Surrogate-model predictions

Compound  Functional  Remark  Result
Pbam Y4C5(110) covered by Fm-3m HfN(100)  ML-estimated r2SCAN+rVV10  -  separation work 1.98 J m-2
P63/mmc BaNiO3(10-10) covered by P-6m2 WC(10-11)  ML-estimated r2SCAN+rVV10  this method failed a lab check: work of separation  separation work 1.98 J m-2
Fm-3m SrO(100) covered by Fd-3m NdPt2(100)  ML-estimated r2SCAN+rVV10  this method failed a lab check: work of separation  separation work 1.28 J m-2
Pnma IrGe(001) covered by P63/mmc Tb(10-10)  ML-estimated r2SCAN+rVV10  -  separation work 4.03 J m-2
P-3m1 SrMg2As2(0001) covered by Im-3m K(100)  ML-estimated r2SCAN+rVV10  this method failed a lab check: work of separation  separation work 0.35 J m-2
Fm-3m KBr(100) covered by Pna21 MgSiN2(100)  ML-estimated r2SCAN+rVV10  -  separation work 0.41 J m-2
I4/mmm Sr4As2O(001) on P-3m1 CaZn2As2(0001)  ML-estimated r2SCAN+rVV10  -  separation work 1.2 J m-2
Pna21 BeSiN2(010) covered by Cmcm SrSn(010)  ML-estimated r2SCAN+rVV10  this method failed a lab check: work of separation  separation work 1.41 J m-2
Ba(110) on Mo2C(111) (ζ-Fe2N structure)  ML-estimated r2SCAN+rVV10  this method has passed no lab check, and failed one on pairs that react  ideal work of separation (W_sep) 1.93 J m-2
Cmcm HfSi2(010) on I4/mmm NbGa3(101)  ML-estimated r2SCAN+rVV10  -  separation work 3.08 J m-2
C2/m NbTe2(20-1) covered by Pm-3m TiRu(110)  ML-estimated r2SCAN+rVV10  -  separation work 2.01 J m-2
F-43m ZnTe(110) on R-3 CaSnO3(01-12)  ML-estimated r2SCAN+rVV10  -  separation work 0.52 J m-2